Surrogate-model predictions

At the surrogate r2SCAN+rVV10 level, a Hf(10-10) (P6<sub>3</sub>/mmc)/Li(100) (Im-3m) junction shows a work of separation of 1.7 J m⁻². According to surrogate r2SCAN+rVV10, an AlGaAs<sub>2</sub>(001) (P-4m2) [zincblende (100)]/Xe(100) (Fm-3m) junction has a work of separation of 0.2 J m⁻².